Machine-learning estimates, not calculations

{"compound": "orthorhombic Ag3PS4 (100) on cubic Ag2O (100)", "method": "ML-predicted r2SCAN+rVV10", "work of separation [J/m²]": 1.17}
{"compound": "P63mc CdSe(0001)A on P-62m CaAgAs(10-10)", "method": "ML-predicted r2SCAN+rVV10", "work of separation [J/m²]": 1.05}
{"compound": "perovskite Ti3AlC (100) on hexagonal Pt2Si3 (10-10)", "method": "ML-predicted r2SCAN+rVV10", "work of separation [J/m²]": 2.86}
{"compound": "tetragonal VNi3 (101) on tetragonal V5Si3 (110)", "method": "ML-predicted r2SCAN+rVV10", "work of separation [J/m²]": 5.05}
{"compound": "P-3m1 Co2AlSi2(0001) on Cmcm AgCuS(001)", "method": "ML-predicted r2SCAN+rVV10", "remark": "this method failed a lab check: work of separation", "work of separation [J/m²]": 2.16}
{"compound": "monoclinic TaTe2 (20-1) on cubic Nb3Ge (111)", "method": "ML-predicted r2SCAN+rVV10", "work of separation [J/m²]": 2.14}
{"compound": "fcc Pb (100) on tetragonal TiAl (001)", "method": "ML-predicted r2SCAN+rVV10", "work of separation [J/m²]": 2.44}
{"compound": "P2/c MgWO4(010) on P21 HfZrO4(102) [ferroelectric hafnia (210)]", "method": "ML-predicted r2SCAN+rVV10", "work of separation [J/m²]": 1.11}
{"compound": "P-3m1 PdTe2(0001) on Fm-3m Al(110)", "method": "ML-predicted r2SCAN+rVV10", "work of separation [J/m²]": 1.11}
{"compound": "Mo-terminated Mo3Si (001)–Pt (001) interface", "method": "ML-predicted r2SCAN+rVV10", "remark": "this method has passed no lab check, and failed one on pairs that react", "work of separation [J/m²]": 5.08}
{"compound": "rhombohedral Ba2BiSbO6 (11-20) on tetragonal InGaAs2 (100) [zincblende (110)]", "method": "ML-predicted r2SCAN+rVV10", "work of separation [J/m²]": 0.94}
{"compound": "tetragonal Zr3Te (110) on cubic ZnS (100)", "method": "ML-predicted r2SCAN+rVV10", "remark": "this method failed a lab check: work of separation", "work of separation [J/m²]": 3.21}
{"compound": "hexagonal TlInS2 (0001) on cubic SrTiO3 (100)", "method": "ML-predicted r2SCAN+rVV10", "work of separation [J/m²]": 0.3}
{"compound": "L12 ScRh3 (111) on bcc Cr (100)", "method": "ML-predicted r2SCAN+rVV10", "work of separation [J/m²]": 3.86}
{"compound": "sulvanite-type Cu3TaTe4 (100) on orthorhombic PbZrO3 (001)", "method": "ML-predicted r2SCAN+rVV10", "work of separation [J/m²]": 0.83}
{"compound": "monoclinic ZnWO4 (110) on trigonal Ac2O3 (0001)", "method": "ML-predicted r2SCAN+rVV10", "work of separation [J/m²]": 1.88}
{"compound": "orthorhombic IrGe (011) on cubic TiIr3 (100)", "method": "ML-predicted r2SCAN+rVV10", "work of separation [J/m²]": 3.97}
{"compound": "fcc Rh (100) on tetragonal TaTe4 (110)", "method": "ML-predicted r2SCAN+rVV10", "work of separation [J/m²]": 2.28}
{"compound": "TiB (210)–Ni (001) interface", "method": "ML-predicted r2SCAN+rVV10", "remark": "this method has passed no lab check, and failed one on pairs that react", "work of separation [J/m²]": 4.97}
{"compound": "rhombohedral CuFeO2 (01-12) on zinc-blende ZnTe (100)", "method": "ML-predicted r2SCAN+rVV10", "work of separation [J/m²]": 0.75}
{"compound": "monoclinic TaS3 (10-1) on tetragonal CoSn2 (101)", "method": "ML-predicted r2SCAN+rVV10", "work of separation [J/m²]": 0.35}
{"compound": "P63/mcm Zr5Si3(0001) on P-3m1 MgI2(0001)", "method": "ML-predicted r2SCAN+rVV10", "remark": "this method failed a lab check: work of separation", "work of separation [J/m²]": 0.52}
{"compound": "rhombohedral Ni3Se2 (01-12) on tetragonal FeNi (100)", "method": "ML-predicted r2SCAN+rVV10", "work of separation [J/m²]": 2.6}
{"compound": "tetragonal ZrSiS (001) on sulvanite-type Cu3VSe4 (100)", "method": "ML-predicted r2SCAN+rVV10", "remark": "this method failed a lab check: work of separation", "work of separation [J/m²]": 0.58}